Machine-learning estimates for real and hypothetical materials (not simulated directly):

We ran ML-r2SCAN+rVV10 with HSE06 band edges on monolayer SnSe2 on Pb(100) (remark: this method failed a lab check) and found that its n-type barrier height is 0.06 eV.

We ran ML-r2SCAN with hybrid band edges on ML MoS2 covered by a-B0.7Zr0.3ON0.43 (remark: a learned potential made the glass; this method failed a lab check) and found that its ΔE_c (B0.7Zr0.3O1N0.43 relative to MoS2) is 2.11 eV.

We ran ML-r2SCAN+rVV10 on ZrRu(110) [Pm-3m] with a Sr(10-11) [P63/mmc] overlayer (remark: this method failed a lab check) and found that its work of separation is 1.86 J m⁻².

When SrTiO3/Y0.5Bi0.5ScO3 on YInO3(001) is calculated with an ML model of a dielectric-dependent hybrid + spin-orbit coupling (remark: this method failed a lab check), the band offset VBM(SrTiO3) − VBM(Y0.5Bi0.5ScO3) is -0.47 eV.